C8H15N3S [P-1] was studied in ML-r2SCAN, where its electron effective mass m* equals 4.9 m_e. Within ML-r2SCAN+rVV10, C18H18GeSn [P-1] is found to have an electron effective mass m* of 3.6 m_e.